Formula & Symmetry & Functional & Result \\
\hline
LaHf$_3$C$_4$ & P6$_3$/mmc, No. 194 & ML-r2SCAN & imaginary part of the interband dielectric function at 0.75 eV 27 \\
La$_2$MgAg$_3$In$_4$ & P$\bar{4}$m2, No. 115 & ML-r2SCAN & luminous transmittance of a 10 nm thick film 32 % \\
C14H28Br12Se10 & R3m & ML-r²SCAN+rVV10 & atomic volume 16 Å3/atom \\
Zn$_2$CrC$_3$ & Cmc2$_1$, No. 36 & ML-r2SCAN & bulk modulus under hydrostatic loading 163 GPa \\
Ca$_4$Al$_{15}$Cu$_{10}$H$_7$Rh$_2$ & Pmc2$_1$, No. 26 & ML-r2SCAN & modulus of the electron spin polarization P(E$_F$) 3 % \\
Er3Mg6Cu7Ni3 & C2/c & ML-r2SCAN & lowest unscreened intraband plasma energy over electric-field directions 3.4 eV \\
Li$_{16}$Ca$_2$TaSi$_8$W & C2, No. 5 & ML-r2SCAN & total magnetic moment per atom 0.00 μB/atom \\
KZnBr$_3$ & Imma, No. 74 & ML-r2SCAN & bandgap (r2SCAN, SOC not included) 3.6 eV \\